Estimated by a model fitted to DFT

{"compound": "hexagonal TiB2 (0001)/tetragonal WB (001) interface", "method": "ML-estimated r2SCAN+rVV10", "work of separation [J/m²]": 5.89}
{"compound": "R-3m PdCoO2(01-12) on Pm-3m SrHg(110)", "method": "ML-estimated r2SCAN+rVV10", "work of separation [J/m²]": 2.12}